Read every value below as a machine-learned estimate of what the stated method would give, not as a calculation or measurement. Some random noise has been added.

The ML-r²SCAN prediction for the bulk-to-interface segregation energy of an interstitial Li atom at the plane of contact between LaGa2 and Si(110) (remark: an idealized interface) is -0.7 eV.
The value we adopt for the ML-r²SCAN interface segregation energy of a single Sb atom replacing Si at the interface between YSi (CrB type) and SiGe(110) (remark: an idealized interface) is about -0.98 eV.
Estimated segregation energy per dopant atom for one O atom in an interstitial position sitting between the LaRu2 film and the Ge(100) surface (remark: an idealized interface) (ML-r²SCAN): about -2.98 eV.
At the ML-r²SCAN level, the segregation energy (energy change on moving the dopant from inside the semiconductor to its most stable interface site) for interstitial H where Tm meets SiGe(110) (remark: an idealized interface) is about -1.7 eV.
For a substitutional B atom located at the Si(111)/Zr5Ge3 (Mn5Si3 type) boundary (remark: an idealized interface), ML-r²SCAN gives the dopant segregation energy as -0.3 eV.
In ML-r²SCAN, the segregation energy (final minus initial energy as the dopant leaves the semiconductor interior for the best interface site) associated with substitutional P at the buried interface of Cr-covered SiGe(110) (remark: an idealized interface) is -1.4 eV.
In this work, the bulk-to-interface segregation energy for the Pt interstitial at the Ge(100) face beneath a layer of SiO2 (remark: an idealized interface; a learned potential made the glass) at the ML-r²SCAN level is about -1.2 eV.
We consider P on a host lattice site at the interface of Ge(100) with an overlayer of Er5Si3 (remark: an idealized interface), for which the ML-r²SCAN segregation energy is -2.11 eV.
In the case of a single Bi atom replacing Ge located at the Ge(111)/Pd2Ge boundary (remark: an idealized interface), the interface segregation energy from ML-r²SCAN is about -1.41 eV.
At the ML-r²SCAN level, the segregation energy per dopant atom for a single Se atom replacing Ge at the Ge(100) face beneath a layer of Lu2O3 (remark: an idealized interface; a learned potential made the glass) is -1.11 eV.
The ML-r²SCAN functional places the segregation energy (minimum dopant energy over interface sites minus its energy within the semiconductor) for one B atom in place of a host Si atom at the junction of HfSi (FeB type) and SiGe(110) (remark: an idealized interface) at about -1.6 eV.
Applied to interstitial Pt located at the Si(110)/Cd (hcp) boundary (remark: an idealized interface), ML-r²SCAN gives the interface segregation energy as -1.7 eV.
At the ML-r²SCAN level, the segregation energy (dopant energy at the best interface site minus that inside the semiconductor) for an extra vanadium atom between lattice sites at the interface of LaGa2 on Si(100) (remark: an idealized interface) is about -1.4 eV.
The ML-r²SCAN value of the segregation energy (best interface site versus semiconductor bulk, negative values favour pile-up) for interstitial Pt at the junction of Cu (fcc) and Si(110) (remark: an idealized interface) is about -1.5 eV.
The ML-r²SCAN functional places the dopant segregation energy (best interface site relative to the semiconductor interior, negative if the interface is preferred) for one Au atom in an interstitial position at the interface between LaGa2 (relaxed from COD 8101139) and Si(110) (remark: an idealized interface) at -2.83 eV.
The entry for the Pd interstitial at the junction of Y2Zr2O7 and Si3Ge(001) (remark: an idealized interface; a learned potential made the glass) records the ML-r²SCAN segregation energy per dopant atom as about -0.4 eV.
